Estimated by a model fitted to DFT

Within surrogate r2SCAN+rVV10, the Fm-3m NiSi2(111)/Fm-3m Pd(111) interface is found to have a separation work of 4.1 J/m^2.